{"formula": "In4Mg2Pt11SrY16", "sg": "P-3m1", "xc": "ML-r²SCAN", "bulk modulus of elasticity [GPa]": 80}
{"formula": "Ag2Mg3P4Zn2", "sg": "P-3m1", "xc": "ML-r²SCAN", "bulk modulus of elasticity [GPa]": 76}
{"formula": "Fe4Mn2Ti", "sg": "Immm", "xc": "ML-r²SCAN", "bulk modulus of elasticity [GPa]": 123}
{"formula": "O6SrTeV", "sg": "P-31c", "xc": "ML-r²SCAN", "bulk modulus of elasticity [GPa]": 94}
{"formula": "AgMg5Sc6", "sg": "P-43m", "xc": "ML-r²SCAN", "bulk modulus of elasticity [GPa]": 55}
{"formula": "Hf2O7Sn2", "sg": "P-1", "xc": "ML-r²SCAN", "bulk modulus of elasticity [GPa]": 117}
{"formula": "O2S3Sn6Te", "sg": "C2/m", "xc": "ML-r2SCAN+rVV10", "bulk modulus of elasticity [GPa]": 27}
{"formula": "KTeTl", "sg": "P63/mmc", "xc": "ML-r2SCAN+rVV10", "bulk modulus of elasticity [GPa]": 20}
{"formula": "F8LaTl2", "sg": "I422", "xc": "ML-r²SCAN", "bulk modulus of elasticity [GPa]": 67}
{"formula": "Ge9H8INO2", "sg": "P-1", "xc": "ML-r2SCAN+rVV10", "bulk modulus of elasticity [GPa]": 14}
{"formula": "HfIr2MgSc4", "sg": "R-3m", "xc": "ML-r²SCAN", "bulk modulus of elasticity [GPa]": 112}
{"formula": "Ti4Si2Te9S3", "sg": "Cm", "xc": "ML-r2SCAN+rVV10", "bulk modulus of elasticity [GPa]": 21}
{"formula": "AgAlMg4", "sg": "Pmmm", "xc": "ML-r²SCAN", "bulk modulus of elasticity [GPa]": 49}
{"formula": "CaCrMnO6", "sg": "P312", "xc": "ML-r2SCAN+U", "bulk modulus of elasticity [GPa]": 114}
{"formula": "Nb2NiRh5", "sg": "Amm2", "xc": "ML-r²SCAN", "bulk modulus of elasticity [GPa]": 265}
{"formula": "cubic antiperovskite AsNSr3", "xc": "ML-r²SCAN", "bulk modulus of elasticity [GPa]": 54}
{"formula": "Y3NiCu2", "sg": "Cmmm", "xc": "ML-r²SCAN", "bulk modulus of elasticity [GPa]": 79}
{"formula": "LuO6OsSr2", "sg": "P-3m1", "xc": "ML-r2SCAN+U", "bulk modulus of elasticity [GPa]": 150}
{"formula": "Ag10Ga2Mg3Pd5", "sg": "Pm", "xc": "ML-r²SCAN", "bulk modulus of elasticity [GPa]": 109}
{"formula": "CaCdGe2O6", "sg": "C2/c", "xc": "ML-r2SCAN+U", "bulk modulus of elasticity [GPa]": 94}
{"formula": "AgLuRaS3", "sg": "C2/m", "xc": "ML-r²SCAN", "bulk modulus of elasticity [GPa]": 58}
{"formula": "AgBiO6Sc2", "sg": "R3", "xc": "ML-r²SCAN", "bulk modulus of elasticity [GPa]": 119}
{"formula": "CoMnGeF6", "sg": "P42nm", "xc": "ML-r2SCAN+U", "bulk modulus of elasticity [GPa]": 79}
{"formula": "NSc5", "sg": "R-3m", "xc": "ML-r²SCAN", "bulk modulus of elasticity [GPa]": 73}